| crystal | symmetry | case | functional | remark | (0/+) thermodynamic transition level above the valence band edge [eV] |
|---|---|---|---|---|---|
| Cd5TeS4 | I-4m2 | Y on Cd's site | ML-r²SCAN+rVV10 with HSE06 band edges | further charges may be stable | 1.31 |
| monoclinic W2Nd2O9 | P2_1/c, monoclinic | W(Nd) center | ML-DD-RSH-CAM | further charges may be stable; 4f levels left out | 4.34 |
| cubic ordered Hg0.25Cd0.75S | P-43m, cubic | Cr(Cd) center | ML-HSE06 | further charges may be stable | 0.80 |
| tetragonal H2CN2 | I4/mmm, tetragonal | substitutional vanadium impurity at the H site | ML-r²SCAN with HSE06 band edges | further charges may be stable | 3.18 |
| LiNbO2 | P63/mmc | N on O's site | ML-DD-RSH-CAM | further charges may be stable | 0.05 |
| orthorhombic LaMgCuO4 | Fddd, orthorhombic | Mg(Cu) center | ML-HSE06 | further charges may be stable | 0.42 |
| monoclinic Sn6H7NO2Se | Pc, monoclinic | V(H) center | ML-DD-RSH-CAM | further charges may be stable | 0.62 |
| triclinic S14H13N5O5 | P-1, triclinic | V(O) center | ML-DD-RSH-CAM | further charges may be stable | 1.17 |
| triclinic diphosphorus trisulfide | P1, triclinic | O(P) center | ML-HSE06 | further charges may be stable | 0.71 |
| triclinic IrSr3O6 | P1, triclinic | Nd(Sr) center | ML-HSE06 | further charges may be stable; 4f levels left out | 1.76 |
| PtO2 | R-3m | F on O's site | ML-r²SCAN+rVV10 with HSE06 band edges | further charges may be stable | 1.63 |
| monoclinic ordered MgSe0.6S0.4 | Pm, monoclinic | Y(Mg) center | ML-HSE06 | further charges may be stable | 3.37 |